junction between Al0.625Ga0.375Sb and AlAs0.5Sb0.5 on In0.375Al0.625Sb(110) | ML-HSE06 with spin–orbit coupling (remark: this method failed a lab check) | CBO (AlAs0.5Sb0.5 relative to Al0.625Ga0.375Sb) -0.37 eV